Predictions of a model fitted to DFT for real and hypothetical materials (not simulated directly):

At the ML-r²SCAN+rVV10 level, a-Al₀.₅₄B₀.₄₆OxNy (N/(N+O) = 0.15) (remark: a learned potential made the glass) shows a formation energy of -2.60 eV/atom.

According to ML-DFT (r2SCAN), amorphous Si59Al35Sr6 oxide (remark: a learned potential made the glass) has a formation energy of -3.01 eV/atom.

According to ML-hybrid DFT (HSE06), a-Si₀.₅₅Sr₀.₄₅OxNy (N/(N+O) = 0.29) (remark: a learned potential made the glass) has an estimated gap with tail states of 3.96 eV.

According to ML-r²SCAN+rVV10, the interface between Mo(110) and Mo₂N(101) (remark: this method failed a lab check) has a work of separation of 4.63 J/m².

According to ML-r²SCAN+rVV10, tetragonal Sr₂La₂Y₆BeCoSe₁₂ (space group P4mm) has a formation energy of -1.98 eV/atom.

According to ML-DFT (r2SCAN), hexagonal potassium sodium titanium boride KNa₆Ti₈B₂₄ (space group P6/mmm) has a shear modulus of 64 GPa.

At the ML-hybrid DFT (HSE06) level, trigonal Rb₃Ta₃Sb₄P₆O₃₄ (space group P3) shows an estimated band gap of 4.56 eV.

At the ML-DFT (r2SCAN) level, F2PdCu2 (space group Immm) shows an estimated band gap of 0.00 eV.